Machine-learning estimates, not calculations

fcc Cu(100)/trigonal CaSb₂O₆(112̄0) | estimated r2SCAN+rVV10 (remark: this method failed a lab check: work of separation) | work of separation: 1.82 J/m²
tetragonal Nb₅Si₃(100)/cubic YN(100) | estimated r2SCAN+rVV10 (remark: this method failed a lab check: work of separation) | work of separation: 2.36 J/m²
orthorhombic SnS(100)/rhombohedral NaTmS₂(0001) | estimated r2SCAN+rVV10 | work of separation: 0.34 J/m²
cementite-type Cr₃C(011)/tetragonal MnPd(101) | estimated r2SCAN+rVV10 | work of separation: 4.15 J/m²
antiperovskite Ti₃AlN(100)/monoclinic ZrTe₃(001) | estimated r2SCAN+rVV10 | work of separation: 1.54 J/m²
fcc Ag(100)/rhombohedral Ni₃Se₂(101̄1) | estimated r2SCAN+rVV10 | work of separation: 1.37 J/m²
cubic YMg(100)/hexagonal NbN(101̄1) | estimated r2SCAN+rVV10 | work of separation: 3.3 J/m²
P63/mmc Pm(0001) on Fm-3m Co2MnSn(111) | estimated r2SCAN+rVV10 | work of separation: 3.7 J/m²
monoclinic Ni₃Sn₄(001)/γ-AgI(100) | estimated r2SCAN+rVV10 (remark: this method failed a lab check: work of separation) | work of separation: 0.66 J/m²
cubic Rb₂TeCl₆(111)/tetragonal ZrO₂(101) | estimated r2SCAN+rVV10 | work of separation: 0.45 J/m²
rhombohedral Ti₂O₃(0001)/rhombohedral PdCoO₂(0001) | estimated r2SCAN+rVV10 | work of separation: 5.31 J/m²
I4/mcm Mo5Ge3(101) on I4/mcm Nb5Si3(101) | estimated r2SCAN+rVV10 | work of separation: 5.21 J/m²
rhombohedral Ni₃S₂(101̄1)/tetragonal TiAl(001) | estimated r2SCAN+rVV10 | work of separation: 4.11 J/m²
Pnma SrRuO3(010) on Cmc21 SrBi2Ta2O9(100) | estimated r2SCAN+rVV10 (remark: this method failed a lab check: work of separation) | work of separation: 1.76 J/m²
bcc Ta(110)/rhombohedral CaCN₂(112̄0) | estimated r2SCAN+rVV10 (remark: this method failed a lab check: work of separation) | work of separation: 1.24 J/m²
orthorhombic Pd₇Se₄(010)/cubic PdCu₃(100) | estimated r2SCAN+rVV10 | work of separation: 2.52 J/m²
Ce(001) on MgO(110) (rock salt structure) | estimated r2SCAN+rVV10 (remark: this method failed a lab check: a work of adhesion's change between two substrates) | work of separation: 2.16 J/m²
P4/mmm TaRu(110) on F-43m Li2AgSb(100) | estimated r2SCAN+rVV10 (remark: this method failed a lab check: work of separation) | work of separation: 2.1 J/m²
P-3m1 Ta2C(0001) on I4/mcm Mo2B(101) | estimated r2SCAN+rVV10 | work of separation: 5.67 J/m²
monoclinic CoGe(001)/tetragonal Ba₂PbO₄(001) | estimated r2SCAN+rVV10 (remark: this method failed a lab check: work of separation) | work of separation: 1.76 J/m²
Pm-3m LuMg(100) on P63/mmc Ta2AlC(0001) | estimated r2SCAN+rVV10 | work of separation: 3.57 J/m²
tetragonal FePt(001)/hexagonal NbB₂(0001) | estimated r2SCAN+rVV10 | work of separation: 5.92 J/m²
hexagonal Re(0001)/hexagonal Ta₃AlC₂(0001) | estimated r2SCAN+rVV10 | work of separation: 5.61 J/m²
cubic PbTiO₃(100)/tetragonal Cu₂S(101) | estimated r2SCAN+rVV10 | work of separation: 0.67 J/m²
P21/m Nb2Se3(10-1) on P63/m Ti3Se4(10-10) | estimated r2SCAN+rVV10 | work of separation: 1.6 J/m²
R-3m RbLaO2(0001) on P63/mmc TlInS2(0001) | estimated r2SCAN+rVV10 | work of separation: 0.87 J/m²
CrB-type NiB(010)/cubic LaMg(110) | estimated r2SCAN+rVV10 | work of separation: 2.65 J/m²
L12 Ni₃Si(110)/cubic Ir(110) | estimated r2SCAN+rVV10 | work of separation: 5.74 J/m²
Pt(111)/TiAl-terminated Ti₃AlN(001) (antiperovskite type) interface | estimated r2SCAN+rVV10 (remark: this method has passed no lab check, and failed one on pairs that react) | work of separation: 4.99 J/m²
fcc Co(100)/tetragonal ZrSiS(001) | estimated r2SCAN+rVV10 | work of separation: 2.34 J/m²
tetragonal FePt(001)/monoclinic Cu₂GeSe₃(010) | estimated r2SCAN+rVV10 (remark: this method failed a lab check: work of separation) | work of separation: 2.73 J/m²
hexagonal Zr(0001)/orthorhombic Co₂Si(001) | estimated r2SCAN+rVV10 | work of separation: 4.36 J/m²